Estimated by a model fitted to DFT

β-Ga2O3 (C2/m, monoclinic), substitutional Mg on the Ga site neighboring substitutional Re on the Ga site
functional: surrogate HSE06
Eb (positive means attraction) for Mg_Ga^{-} + Re_Ga^{4+} ⇌ (Mg_Ga-Re_Ga)^{3+}: 1.39 eV

periclase (MgO), substitutional B on the Mg site neighboring a N interstitial
functional: ML-HSE06
Eb (positive means attraction) for B_Mg^{+} + N_i^{-} ⇌ (B_Mg-N_i)^{0}: 2.71 eV

o-HfO2 (Pca2_1, orthorhombic), substitutional N on the O site neighboring substitutional S on the O site
functional: surrogate HSE06
Eb (positive means attraction) for N_O^{-} + S_O^{0} ⇌ (N_O-S_O)^{-}: 0.09 eV

alpha-Al2O3 (R-3c, rhombohedral), substitutional I on the O site neighboring substitutional Sc on the Al site
functional: ML-estimated HSE06
Eb (positive means attraction) for neutral pair from neutral constituents: 0.97 eV

wurtzite GaN, substitutional Ca on the Ga site neighboring substitutional Ni on the Ga site
functional: ML-estimated HSE06
Eb (positive means attraction) for Fermi energy at the valence band edge: 0.66 eV

diamond cubic Si (Fd-3m, cubic), substitutional Fe neighboring substitutional O
functional: ML-estimated HSE06
Eb (positive means attraction) for Fermi energy at the valence band edge: 0.85 eV

4H-SiC (P6_3mc, hexagonal), substitutional Bi on the C site neighboring substitutional Pt on the C site
functional: ML-HSE06
Eb (positive means attraction) for neutral pair from neutral constituents: 1.27 eV

zinc-blende GaAs (F-43m), interstitial Fe next to interstitial Na
functional: ML-HSE06
Eb (positive means attraction) for neutral pair from neutral constituents: 0.13 eV

B4 ZnO, substitutional Ni on the Zn site neighboring substitutional Si on the Zn site
functional: ML-estimated HSE06
Eb (positive means attraction) for neutral pair from neutral constituents: -0.08 eV

zinc-blende SiGe, substitutional B on the Ge site neighboring substitutional P on the Si site, ordered alloy phase
functional: ML-predicted HSE06
Eb (positive means attraction) for B_Ge^{-} + P_Si^{+} ⇌ (B_Ge-P_Si)^{0}: 0.23 eV

alpha-quartz SiO2, substitutional S on the O site neighboring substitutional Sc on the Si site
functional: estimated HSE06
Eb (positive means attraction) for S_O^{0} + Sc_Si^{-} ⇌ (S_O-Sc_Si)^{-}: 0.35 eV

beta-Si3N4 (P6_3/m, hexagonal), substitutional Mn on the Si site neighboring substitutional O on the N site
functional: ML-HSE06
Eb (positive means attraction) for Fermi energy at the valence band edge: -0.54 eV

c-In2O3, substitutional Ca on the In site neighboring substitutional Cu on the In site
functional: surrogate HSE06
Eb (positive means attraction) for Ca_In^{-} + Cu_In^{0} ⇌ (Ca_In-Cu_In)^{-}: 0.38 eV

ZrSiO4 (I4_1/amd, tetragonal), substitutional Al on the Si site neighboring substitutional Be on the Zr site
functional: estimated HSE06
Eb (positive means attraction) for Al_Si^{0} + Be_Zr^{0} ⇌ (Al_Si-Be_Zr)^{0}: 1.34 eV

HfZrO4 (Pc, monoclinic), substitutional Ga on the Zr site neighboring a Na interstitial, ordered alloy phase
functional: ML-estimated HSE06
Eb (positive means attraction) for Ga_Zr^{-} + Na_i^{-} ⇌ (Ga_Zr-Na_i)^{2-}: 1.02 eV

α-quartz GeO2, substitutional Mn on the Ge site neighboring a Cr interstitial
functional: estimated HSE06
Eb (positive means attraction) for Mn_Ge^{-} + Cr_i^{+} ⇌ (Mn_Ge-Cr_i)^{0}: 1.82 eV